Estimates from a network trained on simulations:

Crystal	Functional	Grain boundary segregation free energy [eV]
Y impurity in HCP Co at T = 600 K	ML-r²SCAN	-1.37
Co host with Br solute at T = 600 K	ML-r²SCAN	-1.22